* PuTl3F7 (Cm): ML-HSE06 ion-clamped dielectric constant 2.98
* single-layer BiOCl supported on Tl(0001): ML-r²SCAN+rVV10 Wad (unrelaxed) 0.33 J/m²
* SnSi3Te4 (R3m), 300 K: ML-r²SCAN+rVV10 phonon thermal conductivity of the isotopically pure crystal 2.20 W/mK
* CH5NaO6P2 (P21/c): ML-r²SCAN+rVV10 hole eff. mass 18.5 m_0
* GaYSe3 (P21/m), Zr-for-Y substitution, growth conditions giving the lowest defect formation energy: ML-r²SCAN+rVV10 with HSE06 band edges (remark: further charges may be stable) defect formation energy at mid-gap 0.12 eV
* non-crystalline Si0.65P0.2Al0.15O2.025: ML-r²SCAN with HSE06's shift (remark: a learned potential made the glass; this method failed a lab check) predicted optical band gap (Tauc) 7.46 eV
* NbRu electrode on amorphous HfSiO4, interfacial oxygen 7 nm⁻²: ML-r2SCAN (remark: a learned potential made the glass; this method failed a lab check) WF_eff 4.83 eV
* V4Ir5Al (P4/mmm): ML-PBEsol resistivity ρ at 300 K 17.7 uOhm cm
* non-crystalline Si0.43Y0.4Ta0.17O1.885: ML-r²SCAN+rVV10 (remark: a learned potential made the glass) Young's modulus E 89 GPa
* Au on Ga2AsP(001): ML-r2SCAN interface energy 0.57 J/m²
* CdPb electrode on amorphous HfO2: ML-r2SCAN (remark: a learned potential made the glass; this method failed a lab check) WF_eff 3.96 eV
* tetragonal BaTe2(100)/cubic BaO(100) interface: ML-r²SCAN+rVV10 with HSE06 band edges ΔEv (BaTe2 relative to BaO) 1.52 eV
* amorphous Fe48Co15Al25B12: ML-r2SCAN (remark: a learned potential made the glass) formation energy per atom -0.06 eV/atom
* Te2AgAl3 (P63/mmc): ML-r2SCAN bulk modulus B0 57 GPa
* SnLa2NiO6 (R-3): ML-r2SCAN electron effective mass m* 2.26 m_0
* C (P63/mmc), dilute Mg solute: ML-r²SCAN+rVV10 impurity solution energy relative to its pure element 6.45 eV